Crystal & Symmetry & Functional & Remark & Highest zone-center phonon frequency [cm⁻¹] \\
\hline
rhombohedral NdRbTe2 & R-3m & ML-r2SCAN+rVV10 & without LO-TO splitting & 144 \\
Ca$_{2}$Ta$_{2}$O$_{7}$ (calcium pyrotantalate) & #36 & ML-r2SCAN & without LO-TO splitting & 905 \\
Tl$_{2}$Se$_{2}$S & #36 & ML-r2SCAN+rVV10 & without LO-TO splitting & 375 \\
lead iron fluoride PbFeF$_{4}$ & #140 & ML-r2SCAN+U & without LO-TO splitting & 453 \\